ML estimates for real and hypothetical materials.

[ML-r2SCAN] ZnF2 [#14]: hole mass = 4 m_e
[ML-r2SCAN] Ba2SrTi2O7 [#166]: hole mass = 2.4 m_e
[ML-r2SCAN] RbHSeO4 [#19]: hole mass = 21 m_e
[ML-r2SCAN] Na6Ti2O7 [P2/c]: hole mass = 9 m_e
[ML-r2SCAN+rVV10] Tl4UO5 [#87]: hole mass = 1.0 m_e
[ML-r2SCAN] Cs3KLi4Zn4O8 [#2]: hole mass = 6 m_e
[ML-r2SCAN+rVV10] H31W14C14Br2NO7 [#1]: hole mass = 4 m_e
[ML-r2SCAN+rVV10] C5H13ITa2O2S [#11]: hole mass = 5 m_e
[ML-r2SCAN] K2BaLi4Ag2SnO7 [#58]: hole mass = 2.9 m_e
[ML-r2SCAN+rVV10] C28H24N2S2 [Pnna]: hole mass = 5 m_e
[ML-r2SCAN+rVV10] C8H20In2O10 [#14]: hole mass = 11 m_e
[ML-r2SCAN] Mg2ScSbO6 [#148]: hole mass = 2.7 m_e